{"compound": "(110)-oriented CdGeAsP surface", "space_group": "#24", "method": "ML-r²SCAN", "surface energy [J/m²]": 0.65}
{"compound": "Na3ZnB5O10", "space_group": "#14", "method": "ML-r²SCAN", "ΔHf [eV/atom]": -2.42}
{"compound": "K8Cr8Se21O7", "space_group": "#1", "method": "ML-r²SCAN", "clamped-ion dielectric permittivity ε(∞)": 5.37}
{"compound": "Ta5Al3", "space_group": "#65", "method": "ML-r²SCAN", "ΔHf [eV/atom]": -0.19}
{"compound": "YBiMo2N6", "space_group": "R3", "method": "ML-HSE06", "estimated bandgap energy [eV]": 1.71}
{"compound": "HfS3 (hafnium trisulfide)", "space_group": "#11", "system": "Ag in an interstitial position", "method": "an ML model of the study of a defect (r2SCAN+rVV10, against HSE06's band edges)", "remark": "further charges may be stable", "mid-gap defect formation energy in the most favourable chemical-potential limit [eV]": 1.02}
{"compound": "Pnma PdGe(101) on Cmcm Ta3N5(110)", "method": "ML-r2SCAN+rVV10 with HSE06 band edges", "remark": "this method failed a lab check", "n-type Schottky barrier [eV]": 0.35}
{"compound": "glassy Si0.91Hf0.09O1.854N0.098", "method": "ML-r2SCAN+rVV10", "remark": "a learned potential made the glass", "Young's modulus (Y) [GPa]": 76}
{"compound": "Ni5Sb6MoO23", "space_group": "#2", "method": "ML-HSE06", "clamped-ion dielectric permittivity ε(∞)": 4.47}
{"compound": "LiCuZnSnTe4", "space_group": "#82", "system": "temperature: 300", "method": "ML-r2SCAN+rVV10", "direction-averaged phonon thermal conductivity of the isotopically pure crystal at 300 K from the Boltzmann transport equation with r2SCAN [W/m-K]": 5.9}
{"compound": "KNb0.5Sb0.5O3/K0.5Ag0.5Ta0.75Sb0.25O3, pseudomorphic on SrTiO3(001)", "method": "an ML model of a dielectric-dependent hybrid with spin–orbit coupling", "remark": "this method failed a lab check", "CBO (second layer relative to the first layer) [eV]": -0.53}
{"compound": "Mg6Sc4Ga2O15", "space_group": "#12", "method": "ML-r²SCAN", "estimated bandgap energy [eV]": 4.25}
{"compound": "glassy Sn24Ge6Se51S19 (at.%)", "method": "ML-r2SCAN+D3", "remark": "a learned potential made the glass", "estimated Eg (without band tails) [eV]": 1.42}
{"compound": "IrPS", "space_group": "P213", "system": "N on S's site, in the growth that favours it most", "method": "ML-r2SCAN with HSE06 band edges", "remark": "further charges may be stable", "E_form (EF at midgap) [eV]": 2.26}
{"compound": "LiInSeS", "space_group": "F-43m", "method": "ML-r2SCAN+rVV10", "average electron effective mass [m0]": 0.32}
{"compound": "TiPtSn(110) [F-43m]/Si(100) [Fd-3m] stack, lattice match 3", "method": "ML-r2SCAN+rVV10 with HSE06 band edges", "VBO (film relative to the substrate) [eV]": -0.01}
{"compound": "Mg9Zr8Ru4Rh3", "space_group": "#164", "method": "ML-r²SCAN", "modulus of rigidity [GPa]": 43.8}
{"compound": "(01-12)-oriented NaInBi5PS8 surface", "space_group": "#160", "system": "from the bulk band edges", "method": "ML-r2SCAN+rVV10", "valence band maximum below the vacuum level [eV]": 5.29}
{"compound": "Rh5CuZn4", "space_group": "#123", "method": "ML-r²SCAN", "plasma frequency ωp [eV]": 6.24}
{"compound": "(312)-oriented Ti4PdAg surface", "space_group": "#123", "method": "ML-RPBE", "RPBE adsorption energy of O [eV]": -3.01}
{"compound": "Ca3Ga2As2S2", "space_group": "#194", "system": "Li in an interstitial position", "method": "ML-HSE06", "remark": "further charges may be stable", "charge-state transition level (0/+) referenced to the VBM [eV]": 1.30}
{"compound": "(30-32)-oriented MgPtIn surface", "space_group": "#189", "method": "ML-r²SCAN", "work function φ [eV]": 4.01}
{"compound": "LaFeS3", "space_group": "#62", "method": "ML-HSE06", "estimated bandgap energy [eV]": 1.10}
{"compound": "amorphous Sr0.7Zr0.3O1.3 on InAs", "method": "ML-r2SCAN with hybrid band edges", "remark": "a learned potential made the glass; this method failed a lab check", "CBO (insulator relative to the semiconductor) [eV]": 2.98}
{"compound": "ReAu", "space_group": "#129", "method": "ML-PBEsol", "resistivity ρ at 300 K [micro-ohm cm]": 17.3}
{"compound": "BaBi2SnGe", "space_group": "Fmm2", "method": "ML-r²SCAN", "modulus of rigidity [GPa]": 14.5}
{"compound": "Re", "space_group": "P63/mmc", "system": "dilute Al solute", "method": "ML-r²SCAN", "heat of solution with respect to the pure elemental solute [eV]": -0.18}
{"compound": "CuPF7", "space_group": "Imma", "method": "ML-r²SCAN", "modulus of rigidity [GPa]": 9.8}
{"compound": "amorphous SiO2/HfO2 with an oxide layer of 75% B and 25% W", "method": "ML-r²SCAN", "remark": "a learned potential made the glass; this method failed a lab check; the HfO2 is largely crystalline", "Vt shift [V]": -0.197}
{"compound": "La2Mo3As3", "space_group": "P-6m2", "method": "ML-r²SCAN", "plasma frequency ωp [eV]": 2.11}
{"compound": "Mo(110) [Im-3m]/InTaO4(010) [P2/c] interface", "method": "ML-r2SCAN+rVV10", "remark": "this method failed a lab check", "work of interfacial separation [J/m²]": 2.25}
{"compound": "La2Ge2Te5", "space_group": "#164", "system": "neutral Te monovacancy, Te-rich", "method": "ML-r2SCAN+rVV10", "E_form [eV]": 2.33}